{"formula": "KTa0.5Sb0.5O3/K0.5Na0.5TaO3 on KTa0.5Nb0.5O3(001)", "xc": "an ML model of a dielectric-dependent hybrid with spin–orbit coupling", "remark": "this method failed a lab check", "valence band offset ΔE_v (positive if lower in the second layer) [eV]": -0.34}